Estimated by a model fitted to DFT

Within ML-estimated HSE06, Ti at a site normally held by Al next to the Ni_Al substitutional defect in zinc-blende AlAs (remark: shallow levels aren't counted) is found to have a E(+1/0) − E_VBM of 0.29 eV. A vacancy left by a missing O atom with W on the Zr sublattice as its nearest neighbour in HfZrO4 (Pc) (an ordered alloy) was studied in ML-HSE06 (remark: shallow levels aren't counted), where its ε(-2/-4) referenced to the valence band edge equals 5.07 eV. Within ML-predicted HSE06, the Br_Ge-Sb_Ge pair in diamond-cubic Ge (remark: shallow levels aren't counted) is found to have a transition level above valence band (+2/+1) of 0.4 eV. Within ML-estimated HSE06, a complex of a single Sc atom replacing Si and a single Pd atom replacing C at nearest-neighbour separation in 4H-SiC (P63mc) (remark: shallow levels aren't counted) is found to have a transition level above valence band (+2/+1) of 0.44 eV. Within ML-estimated HSE06, an extra, interstitial lithium atom beside nitrogen in place of one oxygen atom in α-quartz GeO2 (P3121) is found to have a pair binding energy (N_O(0) + Li_i(+1) → N_O–Li_i(+1)) of 0.1 eV. S(i), q = +2 in Y2O3 (bixbyite) was studied in ML-HSE06, where its migration energy equals 1.64 eV. Within ML-predicted HSE06, the Ba_Ti-Mn_i complex in tetragonal SrTiO3 (I4/mcm) is found to have a complex binding energy, Ba_Ti(0) + Mn_i(+3) → Ba_Ti–Mn_i(+3) of 0.26 eV. Within estimated HSE06, a Se_O substitution next to W substituting for In in bixbyite In2O3 is found to have a binding energy of the complex formed via Se_O(0) + W_In(+3) + e⁻ → Se_O–W_In(+2) of 0.16 eV. The 1NN complex of one P atom in place of a host O atom with the Sr-on-Hf substitution in monoclinic HfO2 (P21/c) was studied in ML-estimated HSE06 (remark: shallow levels aren't counted), where its -1/-3 transition level relative to the CBM (downward) equals 2.45 eV. Within ML-HSE06, Si substituting for Cu adjacent to a vacant Cu site in cuprite Cu2O is found to have a reaction energy gain for Si_Cu(+1) + v_Cu(-1) → Si_Cu–v_Cu(0) of 0.88 eV. Within estimated HSE06, the nearest-neighbour configuration of the F_As substitutional defect and Ge substituting for Ga in zinc-blende GaAs (F-43m) is found to have a binding energy (positive if they attract) (F_As(0) + Ge_Ga(+1) → F_As–Ge_Ga(+1)) of 0.67 eV. Within estimated HSE06, Zn-site In with an adjacent Zn vacancy in charge state -1 in ZnO (wurtzite) is found to have a migration barrier of 1.27 eV. Re migration by the interstitial mechanism in Al2O3 (R-3c) (corundum, charge +2) was studied in ML-predicted r2SCAN, where its migration barrier equals 3.66 eV. Within ML-HSE06, a complex of Lu in place of one Mg atom and Sn substituting for Mg in MgO (Fm-3m) is found to have an energy released by the reaction Lu_Mg(+1) + Sn_Mg(0) → Lu_Mg–Sn_Mg(+1) of 0.21 eV. F substituting for O and interstitial K side by side in wurtzite BeO was studied in ML-predicted HSE06, where its binding energy when E_F lies at the conduction band's bottom equals 1.93 eV. Sn on the Al site next to a K_i interstitial in wurtzite AlN was studied in surrogate HSE06 (remark: shallow levels aren't counted), where its 0/-1 level, VBM-referenced equals 5.45 eV. Within estimated HSE06, interstitially diffusing Al [-1] in bulk 2H-MoS2 is found to have a migration barrier of 1.25 eV. Interstitial Au diffusion in ZnTe (F-43m) (zinc-blende, charge -1) was studied in ML-estimated r2SCAN, where its migration barrier equals 0.69 eV. A complex of carbon at a nitrogen site and substitutional chlorine on the nitrogen sublattice in cubic BN was studied in ML-estimated HSE06 (remark: shallow levels aren't counted), where its distance of the +1/-1 level below the conduction band equals 0.22 eV. H_Ag–V_Ag pair in fcc Ag was studied in ML-r2SCAN, where its energy barrier for diffusion (excluding formation) equals 0.36 eV. Within surrogate r2SCAN, interstitially diffusing P with charge +3 in TiO2 (I41/amd) (anatase) is found to have a migration barrier of 1.83 eV. Within ML-HSE06, the As_O substitutional defect in the first coordination shell of substitutional Mg on the Ga site in InGaZnO4 (P2/m) (an ordered alloy) (remark: shallow levels aren't counted) is found to have a +5/+4 level relative to the VBM of 0.22 eV. Nb substituting for Si next to a Zr atom occupying a Si site in β-Si3N4 was studied in surrogate HSE06, where its pair binding energy for a Fermi level at the conduction band's bottom equals -0.09 eV. Within surrogate HSE06, a single S atom replacing O with W occupying one Zr site as its nearest neighbour in baddeleyite (ZrO2) (remark: shallow levels aren't counted) is found to have a transition level above valence band (+6/+4) of 1.06 eV. Interstitial copper beside tin on the indium site in zinc-blende InP (F-43m) was studied in ML-HSE06, where its binding energy of the 0 complex equals -0.29 eV. The 1NN complex of As substituting for Ga with W on the Ga sublattice in zinc-blende GaP (F-43m) was studied in estimated HSE06 (remark: shallow levels aren't counted), where its energy of the 0/-1 transition above the valence band top equals 1.9 eV. Within surrogate r2SCAN, migration of interstitial sulfur in YOF (R-3m) (rhombohedral, charge 0) is found to have a hopping barrier for long-range diffusion of 1.14 eV. Within estimated HSE06, the Zn_Ga-C_i complex in monoclinic Ga2O3 is found to have a binding energy (positive if they attract) (between neutral defects) of 3.17 eV. Within ML-predicted HSE06, Nb at a site normally held by Si directly beside one N atom in place of a host O atom in sinoite (Si2N2O) is found to have an association energy for N_O(-1) + Nb_Si(+1) → N_O–Nb_Si(0) of 1.52 eV. Within ML-estimated HSE06, Ga on Sb's site next to Sr on Ga's site in zinc-blende GaSb (F-43m) is found to have a binding energy (positive if they attract) (Ga_Sb(0) + Sr_Ga(-1) + h⁺ → Ga_Sb–Sr_Ga(0)) of 0.62 eV. A complex of a Ga_La substitution and Ti in place of one La atom in A-La2O3 was studied in ML-estimated HSE06 (remark: shallow levels aren't counted), where its (0/-2) level measured from the valence band maximum equals 4.3 eV. Within ML-predicted r2SCAN, Pt migration by the vacancy mechanism in Au (Fm-3m) (fcc, on Au's site, paired with a vacancy of Au) is found to have a kinetic barrier to long-range diffusion of 1.18 eV.